crystal; symmetry; case; method; result
MoO3; P21/m; -; ML-r2SCAN+D4; directionally averaged lattice thermal conductivity κ_l at 300 K for a monoisotopic composition (Peierls–Boltzmann equation, r2SCAN) 8.7 W/mK
BaHo2S4; Pnma; temperature: 300; ML-r2SCAN+rVV10; directionally averaged lattice thermal conductivity κ_l at 300 K for a monoisotopic composition (Peierls–Boltzmann equation, r2SCAN) 3.7 W/mK
Ni2UO2(PO4)2; C2/m; at 300 K; ML-r2SCAN+U; κ_lat without phonon-isotope scattering 3.4 W/mK
CaTi(BO3)2; R-3; at 300 K; ML-r2SCAN; κ_lat without phonon-isotope scattering 8.8 W/mK
Ba5As4; Cmce; at 300 K; ML-r2SCAN+rVV10; κ_lat without phonon-isotope scattering 0.98 W/mK
Tl5PuO6; I41/a; at 300 K; ML-r2SCAN; κ_lat without phonon-isotope scattering 0.75 W/mK
Ag24PoS7Br8; P-1; at 300 K; ML-r2SCAN; κ_lat without phonon-isotope scattering 0.250 W/mK
SrGa2O4; P1; -; ML-r2SCAN; directionally averaged lattice thermal conductivity κ_l at 300 K for a monoisotopic composition (Peierls–Boltzmann equation, r2SCAN) 1.59 W/mK